ML estimates for known or invented materials.

ML-DFT-r2SCAN predicts that Ba₇CaPt₈Te₈O₄₈ in P312 has an electronic contribution to the dielectric constant of 4.01.
ML-DFT-r2SCAN gives amorphous Co–Cr–Ge–B (63 at.% Co, 7 at.% Cr, 19 at.% Ge and 11 at.% B) (remark: a learned potential made the glass; the modulus is about 15% above a fully relaxed glass's) an elastic modulus (E) of 143 GPa.